Estimates for ideal, clean interfaces

crystal & theory & remark & interfacial work of separation [J/m2] \\
\hline
tetragonal PdHg (110)/rhombohedral boron (10-11) & ML-predicted r²SCAN+rVV10 & this method failed a lab check: work of separation & 2.44 \\
tetragonal Ga2AsP (100) [zincblende (110)]/tetragonal tin monoxide (001) & ML-predicted r²SCAN+rVV10 & - & 0.5 \\
F-43m Li2AgSb(100) on F-43m ScPtSb(100) & ML-predicted r²SCAN+rVV10 & - & 1.77 \\
tetragonal Y2BiO2 (101)/tetragonal diplatinum silicide (101) & ML-predicted r²SCAN+rVV10 & - & 1.47 \\
beryllium (0001) bonded to MnP-type palladium monosilicide (011) & ML-predicted r²SCAN+rVV10 & this method has passed no lab check, and failed one on pairs that react & 2.24 \\
palladium (001) bonded to Mn5Si3-type pentatitanium trisilicide (10−10) & ML-predicted r²SCAN+rVV10 & this method has passed no lab check, and failed one on pairs that react & 4.78 \\
Fm-3m PtIn2(110) on I41/amd TiO2(101) & ML-predicted r²SCAN+rVV10 & this method failed a lab check: work of separation & 0.58 \\
tetragonal Ta4N5 (001)/tetragonal Nb3Si2 (100) & ML-predicted r²SCAN+rVV10 & - & 3.62 \\
Fm-3m ScSe(100) on Fm-3m HfC(100) & ML-predicted r²SCAN+rVV10 & - & 1.02 \\
P63/mcm Ta5N6(0001) on R-3m B6O(10-11) & ML-predicted r²SCAN+rVV10 & this method failed a lab check: work of separation & 3.34 \\
Imm2 Cu2GeTe3(010) on Fm-3m Pt(111) & ML-predicted r²SCAN+rVV10 & - & 1.95 \\
palladium (111) bonded to B-terminated aluminium diboride-type niobium diboride (0001) & ML-predicted r²SCAN+rVV10 & this method has passed no lab check, and failed one on pairs that react & 4.22 \\
tetragonal niobium phosphide (103)/trigonal tantalum hemicarbide (10-10) & ML-predicted r²SCAN+rVV10 & - & 4.44 \\
L12 NbRh3 (100)/cubic trimolybdenum silicide (110) & ML-predicted r²SCAN+rVV10 & - & 5.09 \\
orthorhombic nickel germanide (101)/B3 beryllium telluride (110) & ML-predicted r²SCAN+rVV10 & this method failed a lab check: work of separation & 1.02 \\
cubic scandium antimonide (100)/orthorhombic PdP2O6 (010) & ML-predicted r²SCAN+rVV10 & this method failed a lab check: work of separation & 1.11 \\